Estimates, from a fitted model

# ML-estimated average atomic volume [Å³]; ML-estimated maximum zone-centre phonon frequency [cm⁻¹]; ML-estimated melting point [K]; ML-estimated Debye temperature [K]; ML-estimated room-temperature thermal conductivity [W m⁻¹ K⁻¹]
Rb2Si2Se5 = 31.1 516 824 147 0.84
Eu5P12Ir19 = 15.90 439 1875 262 8.1
Dy3Co28.92Li0.08Si4B10 = 10.68 627 1684 484 8.6
Er2AlS3F3 = 16.01 496 1580 365 2.53
Na2MnP2H2O8F2 = 10.98 2310 862 439 1.82
TiNi16 = 11.10 315 1569 461 48.3
KCuAsH2O5 = 12.10 2288 896 339 2.26
C2/c LiCrPO4F = 10.53 1127 1552 611 4.01
C10N3Br5 = 18.50 2241 508 174 2.85
Fe2Mn3S6O18 = 12.87 1139 941 392 2.38
LiGa1.9B0.1Ir = 13.64 469 1329 279 27.6
MnZnF6 = 11.90 617 918 385 2.85
Sr4ScTaO8 = 14.43 759 2383 445 1.83
SrBe2Si2O7 = 10.84 1124 1786 654 3.97
Na2MgH4(SeO5)2 = 10.91 2180 764 409 1.63
Mg3Mn4Si2Te3S8 = 23.2 508 1324 260 1.38
Tl3AgHClF4 = 19.35 1033 581 132 0.349
ScCoO2 = 11.29 599 2154 520 9.2
O5Se2Tb2Ti2 = 15.67 648 1888 355 2.46
TbFe3PS7 = 19.21 516 1397 305 1.69
CuGaSiSe4 = 22.7 409 1168 261 1.98
NaTl3S2 = 26.8 245 756 129 0.68
P-3m1 Ba3Cd2Cu2P4 = 24.4 265 1341 278 1.95
Ba2OSb2Sr2 = 32.4 258 1622 208 0.88